## Cd(0001) deposited on KBr(001)
ML-r2SCAN+rVV10 with HSE06 band edges results
Schottky barrier Φn: 2.4 eV

## Hf3Ni3Sn4 (I-43d), Sn and Hf on each other's sites, charge: 0
ML-DFT-r2SCAN results
energy cost of swapping two nearby atoms: 2.2 eV

## Mn2RhIr9 (P4/mmm)
ML-DFT-r2SCAN results
plasma frequency: 4.7 eV

## AgGaTeSe (Cc), Ni at the Ga position
ML-DFT-HSE06 results
remark: further charges may be stable
E(-/0) - E_VBM: 0.1 eV

## Nb6VRh (Pm-3)
ML-DFT-r2SCAN results
bulk elastic modulus: 189 GPa

## Si9Sn3N8O12 (P-1)
ML-DFT-r2SCAN results
hole effective mass: 4 m_e

## LiYO3·H2O (P1)
ML-r2SCAN+rVV10 results
shear modulus μ: 31 GPa

## CsAcBe2H8 (P-1)
ML-DFT-r2SCAN results
estimated bandgap: 4.1 eV